Machine-learning estimates, not calculations

Cu₃Au (111) grown on Re (10-10) | estimated r²SCAN+rVV10 | work of separation: 4.17 J m⁻²
Nb₅Ge₃ (110) grown on PtCoO₂ (0001) | estimated r²SCAN+rVV10 | work of separation: 6.45 J m⁻²